Estimates, from a fitted model

# ML-estimated static relative permittivity; ML-estimated bulk modulus [GPa]; ML-estimated band gap [electron volts]; ML-estimated Young's modulus [GPa]
AuAlS2 is 10, 77, 2.88, 73
Ta2Y2BaO9 is 30, 126, 4.36, 190
BiZrK3Se5 is 24, 28.8, 1.27, 41
ScNb1.8Ta0.2NO5 is 33, 190, 2.52, 220
Ga2CdGeO6 is 11, 140, 4.14, 160
Yb0.07Hf0.93O1.943 is 19, 192, 5.07, 240
CoTeWO6 is 14, 71, 3.10, 90
TaSmSiO6 is 24, 136, 4.56, 190
K0.031Ni0.969O is 12, 185, 3.80, 220
CaBiClTe2 is 32, 31.8, 0.65, 41
Ta4Ca2S3O15 is 20, 86, 3.68, 120
Ca2Tl2O5 is 16, 116, 2.51, 120
rhombohedral Al2SrAs2O7 (R32, no. 155) is 7.0, 58, 4.69, 71
HfI3.94Cl0.06 is 6.7, 11.8, 2.54, 18
Rb2PrP5O15 is 6.6, 37.7, 7.23, 55
Ca0.95Sr0.05MnO3 is 40, 178, 1.48, 250
Ta2MgSe6 is 35, 41.7, 0.59, 55
NaLiH4WO6 is 5.9, 30.7, 4.68, 43
NiMnCr2O6 is 14, 174, 1.45, 210
CaVHS4 is 12, 33.8, 1.77, 41
Ba2In0.98Sc0.02NbLa0.036O6.054 is 31, 149, 3.67, 210
Ba2Tb0.8Yb0.2ICe0.018O6.036 is 18, 99, 2.95, 120
RbSSiN is 8.0, 34.1, 4.40, 42
Cu1.65Ni0.35O is 8, 116, 2.34, 37